Estimates, from a fitted model

# ML-estimated band gap [electronvolts]
Cs2NaYI5.4Br0.6, 4.01
Cs2O2Sn, 2.76
CoTa1.7Nb0.3O5.85N0.1 (P42/mnm, #136), 2.92
SbSNCl8, 2.91
MgH8Cl1.8I0.2O4, 6.32
BaH0.92O0.08Cl, 4.66
Nb0.1Li0.9MgBi, 0.25
TlHg5Br11, 3.03
Eu3Si0.75Ag2Ge1.25Se8 (I-43d), 1.93
Cu0.04Ag0.96BiP2Se6 (R-3, #148), 1.39
CuAl0.63Ga0.37O2, 2.96
In0.1P0.5Ga0.9As0.5, 1.89
CsScZnTe3 (Cmcm, #63), 1.43
Rb2PtBr6 (Fm-3m, #225), 1.81
CsFe(SO4)2, 2.61
KZnAu3C6N6, 3.71
Cs0.75Cr0.25As2Se3, 1.21
Sr0.05Ca5.95Si3H2O13, 6.70
La0.57Y0.43H3, 2.22
Ag2Se3F, 1.56
Cd0.45Hg0.55Se, 0.70
Eu0.7Sr0.3Cu2GeSe4, 1.78
Na0.27Rb0.73Ag2PS4, 2.91
Sr2Ca7Nb6WO27, 3.82
HgInAsSe, 0.28
Cd0.05Zn0.95S, 3.52
Hf0.59Zr0.41S2, 1.78
Rb2Nb2Fe2PbO10, 2.08
Cs2InAlTe4, 2.11
HYbO2, 4.56
PdSeO, 1.08
Cd0.71Zn0.29O, 2.60